ML-r2SCAN with HSE06 band edges predicts that Dy on Na's site in Na2S (Fm-3m) (remark: further charges may be stable; 4f levels left out) has an E(1+/0) - E_VBM of 3.41 eV.